Machine-learning estimates, not calculations

* HfO2 in Pca21, Lu_Hf-Si_Hf pair: ML-estimated HSE06 (remark: shallow levels aren't counted) charge transition level (0/-1) below the conduction band minimum 5 eV
* 3C-SiC, substitutional chlorine on the carbon sublattice next to chlorine in place of one silicon atom: estimated HSE06 (remark: shallow levels aren't counted) transition level below conduction band (+1/0) 0.22 eV